Surrogate-model predictions for real and hypothetical materials

* Mn in the Al matrix (T = 750 K): ML-r2SCAN free energy of segregation to grain boundaries -0.09 eV
* manganese cobalt gallium nitride (Mn4CoGaN2) (No. 187): ML-r2SCAN bulk modulus 140 GPa
* PaON (No. 14), temperature: 300: ML-r2SCAN mean lattice thermal conductivity with one isotope of each element at 300 K by the Boltzmann equation in r2SCAN 10.0 W/(m K)
* YBi4Sb5IrPt4 (No. 8): ML-r2SCAN phonon-limited resistivity at 300 K 56 μΩ cm
* La3PS6 (No. 36): ML-r²SCAN+rVV10 mean electron mass 1.93 m_e
* Hf2SbPPd2 (No. 65): ML-r2SCAN (remark: without LO-TO splitting) top optical phonon 327 cm-1
* AgGaGeSe4 (P63/m): ML-r²SCAN and r²SCAN+rVV10 static permittivity 9.7
* crystalline Cr3Hf on amorphous SiO2: ML-r2SCAN (remark: a learned potential made the glass) unrelaxed work of separation 2.91 J/m²
* LiVF6 (C2/m): ML-r2SCAN hole mass 6.7 m_e
* Nb-Ga-Fe-Pt compound Nb8Ga16FePt7 (No. 164): ML-r2SCAN predicted band gap 0.00 eV
* Rh4Ni3Ga4In2Sc11 (No. 99): ML-r2SCAN plasma frequency 2.99 eV
* AlZn9Pd2Rh12 (P42/nmc): ML-r2SCAN bulk modulus 203 GPa
* Sn–S glass (14 at.% Sn and 86 at.% S): ML-r²SCAN+rVV10 (remark: a learned potential made the glass) Young's modulus 13.9 GPa
* As2O3(11-20) slab (No. 185): ML-r²SCAN+rVV10 ionization energy 6.23 eV
* SiO2/HfO2 (amorphous, oxide dipole layer with Y/Sc = 75/25): ML-r2SCAN (remark: a learned potential made the glass; this method failed a lab check; the HfO2 is largely crystalline) threshold shift -0.332 V
* magnesium tungsten oxide (MgWO4) (No. 13), W_Mg–Mg_W double antisite, charge: 0: ML-r²SCAN+U energy to exchange two nearby atoms 4.02 eV
* lanthanum copper tin selenide (La3CuSnSe7) (No. 173), zirconium replacing lanthanum (Zr_{La}): ML-DD-RSH-CAM (remark: further charges may be stable) transition level above valence band (0/-1) 2.15 eV
* ZrAg/CdTe(110): ML-r2SCAN interface energy -0.02 J/m²
* In0.25Ga0.75As0.25Sb0.75/In0.5625Al0.4375As0.4375P0.5625 on In0.25Al0.75As(001): ML-HSE06 + SOC (remark: this method failed a lab check) hole barrier from the first layer into the second 1.33 eV
* S4Au9Ga24 (C2/m), (130) surface: ML-r2SCAN work function 4.37 eV
* Mg4ThN4 (P-1), Th on Mg's site: ML-HSE06 (remark: further charges may be stable) transition level above valence band (+1/0) 2.23 eV
* PbZrO3(001) (Pbam)/KErS2(10-14) (R-3m) heterostructure: ML-r²SCAN+rVV10 with HSE06 band edges (remark: 4f levels left out) valence offset (film less substrate) -1.17 eV
* amorphous Si84Ca16 oxynitride with 25% N: ML-r²SCAN+rVV10 (remark: a learned potential made the glass) Young's modulus 98 GPa
* Ti2InN(0001) (P6_3/mmc)/TlBiS2(10-14) (R-3m) stack: ML-r²SCAN+rVV10 with HSE06 band edges (remark: this method failed a lab check) electron barrier -0.17 eV